Formula & Symmetry & Case & Method & Remark & Result \\
\hline
trigonal Mn$_{2}$ZnF$_{6}$ & P$\bar{3}$m1, #164 & - & ML-r2SCAN and HSE06 & - & total integrated IR intensity 2020 km/mol \\
rhombohedral Sr$_{3}$Hf$_{5}$Al$_{2}$Ga$_{3}$Ge & R$\bar{3}$m, #166 & - & ML-DFT (r2SCAN) & - & Im ε$_{inter}$ at ħω = 2 eV 17.6 \\
tetragonal Nb$_{2}$ZnPd$_{9}$ & P4/mmm, #123 & - & ML-DFT (r2SCAN) & - & Im ε$_{inter}$ at ħω = 0.5 eV 22.8 \\
monoclinic Sr$_{2}$In$_{2}$As$_{3}$ & C2/m, #12 & 300 K & ML-DFT (r2SCAN) & - & constant-volume heat capacity 1.41 MJ/(m³ K) \\
TaS5 & Cmcm & - & ML-r2SCAN+rVV10 & probably metallic, and in good metals electrons carry most of the heat & amorphous limit of the lattice thermal conductivity 0.511 W/mK \\
orthorhombic Ag$_{3}$TaTe$_{3}$Se & Pmn2$_{1}$, #31 & - & ML-r2SCAN+rVV10 & - & Debye temperature from the mean phonon frequency 212 K \\
Fe4Sb4Mo3WO24 & P42nm & at 300 K & ML-r2SCAN+U & - & constant-volume heat capacity 2.53 MJ/(m³ K) \\
ZnCN2 & R-3m & Nd on Zn's site & ML-hybrid DFT (HSE06) & further charges may be stable; 4f levels left out & E$_{c}$ − ε(0/-1) 0.67 eV \\
trigonal V$_{3}$Bi$_{6}$Te$_{14}$ & P3, #143 & - & ML-r2SCAN+rVV10 & - & Im ε$_{inter}$ at ħω = 5 eV 6.33 \\
La5ScSe4 & P4/mmm & - & ML-DFT (r2SCAN) & - & Im ε$_{inter}$ at ħω = 0.5 eV 63 \\
Cr(O2)F & C2221 & - & ML-DFT (r2SCAN) & - & T$_{ord}$ (mean field) 411 K \\
orthorhombic Sc$_{11}$Mg$_{9}$Zn$_{4}$ & Cmmm, #65 & - & ML-DFT (r2SCAN) & - & E$_{coh}$ (SOC) 2.87 eV per atom \\